## FeGeSbO6 (P-31c)
ML-r2SCAN+U shifted to the HSE06 gap results
refractive index at 589 nm: 2.14

## TiTa3Mo2 (P4/mmm)
ML-r²SCAN results
plasmonic quality −ε1/ε2 at 633 nm: 0.11

## PdAsO (P213)
ML-r²SCAN results
zero point energy: 44.6 meV/atom

## AcTiAsSe2 (R3m)
ML-r²SCAN results
permittivity at 633 nm (ε1): 7.6

## RbH3P2O6 (P21/c)
ML-r2SCAN with spin–orbit coupling results
r2SCAN gap with the coupling: 6.53 eV

## AgTi6Te12 (C2/m)
ML-r²SCAN results
transverse sound speed: 1.72 km/s

## Sr6BiN2Cl3 (C2/m)
ML-r2SCAN+rVV10 results
electron density of states mass: 0.75 m_e

## ordered inverse spinel Mg2SnO4 (P4122)
ML-r²SCAN results
strongest infrared line's intensity: 720 km/mol

## NiPtAs4 (P21/c)
ML-r²SCAN results
reflectance (633 nm): 56.8 %

## InPH14C10O5 (R3)
ML-r²SCAN results
Poisson ratio: 0.290

## MnIn15Sb20IrRh3 (R-3m)
ML-r2SCAN+rVV10 results
colour CIELAB (L*): 78.8

## YRhSb2 (P4/nmm)
ML-r²SCAN results
universal anisotropy index: 0.164

## C13H12La2O (P-1)
ML-r2SCAN with spin–orbit coupling results
conduction spin splitting: 0.0 meV

## La2PtAuZn4 (Amm2)
ML-r²SCAN results
elastic constant (C66): 53.5 GPa

## Na3ScF6 (R3)
ML-r2SCAN shifted to the HSE06 gap results
refractive index at 589 nm (along c): 1.38

## SrScGe4N7 (P63mc)
ML-r2SCAN with spin–orbit coupling results
r2SCAN gap with the coupling: 2.48 eV

## PtSeS (P3m1)
ML-r2SCAN+rVV10 and r2SCAN results
elastic constant (C33): 38 GPa

## Sc6C2OCr3 (C2/m)
ML-r²SCAN results
interband ε2 (5 eV): 7.16

## ScNiGa2(021) (Cmcm)
ML-r²SCAN results
tensile surface stress averaged over directions: 1.31 N/m

## MgTh(BO3)2 (R-3)
ML-r²SCAN results
gap slope with pressure: 26 meV/GPa

## Fm-3m Au(100) on I4/mmm TiAl3(001)
ML-r2SCAN+rVV10 results
contact potential: 0.82 eV

## Sr2SnS4 (100)/aluminum antimonide (110) stack
ML-r2SCAN+rVV10 results
interface dipole: -1.53 eV

## La3GaBr3 (Pm-3m)
ML-r2SCAN+rVV10 results
volume: 31.9 Å³/atom

## Ti3V3Ir2 (Pmm2)
ML-r²SCAN results
elastic constant (C13): 136 GPa